Predictions of a model fitted to DFT for possibly hypothetical materials.

Crystal & Space group & Method & Remark & Result \\
\hline
rhombohedral MgHfP₂ & R-3m & ML-r2SCAN & - & modulus of rigidity 61 GPa \\
tetragonal La₂Pd₂Sb & P4/mbm & ML-r2SCAN & - & enthalpy of formation -1.1 eV atom⁻¹ \\
FeCoTe₄ homobilayer & - & ML-r2SCAN+rVV10 & this method failed a lab check & interfacial work of separation 0.57 J/m^2 \\
1L-arsenene in contact with ZrTe₂ & - & ML-r2SCAN+rVV10 & - & unrelaxed work of adhesion 0.2 J/m^2 \\